Estimated by a model fitted to DFT

1. La(111)/LaOBr(001) (matlockite type) stack: ML-predicted r2SCAN+rVV10 (remark: this method failed a lab check: a work of adhesion's change between two substrates) work of separation 0.59 J/m²
2. Pm-3m ZrRh<sub>3</sub>(100) on a P6/mmm LaGa<sub>2</sub>(10-11) substrate: ML-predicted r2SCAN+rVV10 work of separation 3.7 J/m²
3. Cmm2 V2MoO8(010) on Cmc21 Bi2GeO5(100): ML-predicted r2SCAN+rVV10 work of separation 0.68 J/m²
4. Fm-3m YB<sub>12</sub>(100) on a Pm-3m TiIr<sub>3</sub>(100) substrate: ML-predicted r2SCAN+rVV10 work of separation 5.94 J/m²
5. P6<sub>2</sub>22 NbGe<sub>2</sub>(0001) on a P6<sub>3</sub>/mmc Os(0001) substrate: ML-predicted r2SCAN+rVV10 work of separation 4.36 J/m²
6. Fm-3m Ag(111) on a Pca2<sub>1</sub> PtGeSe(010) substrate: ML-predicted r2SCAN+rVV10 (remark: this method failed a lab check: work of separation) work of separation 1.28 J/m²
7. Pnma Cr<sub>3</sub>C<sub>2</sub>(001) on an Im-3 IrP<sub>3</sub>(100) substrate: ML-predicted r2SCAN+rVV10 (remark: this method failed a lab check: work of separation) work of separation 3.89 J/m²
8. P2<sub>1</sub>/c Ca<sub>3</sub>WO<sub>6</sub>(010) on a Pm-3m RbAu(110) substrate: ML-predicted r2SCAN+rVV10 work of separation 0.86 J/m²
9. Im-3m W(100) on R-3m Sb2Te3(0001): ML-predicted r2SCAN+rVV10 (remark: this method failed a lab check: work of separation) work of separation 2.73 J/m²
10. Fm-3m LaTe(100) on a Cmcm ZrSi<sub>2</sub>(010) substrate: ML-predicted r2SCAN+rVV10 work of separation 1.97 J/m²
11. R-3m Y<sub>2</sub>C(10-14) on a Pm-3m NdCd(110) substrate: ML-predicted r2SCAN+rVV10 work of separation 1.71 J/m²
12. Pnma FeB(210) on a P6/mmm VB<sub>2</sub>(10-11) substrate: ML-predicted r2SCAN+rVV10 work of separation 3.52 J/m²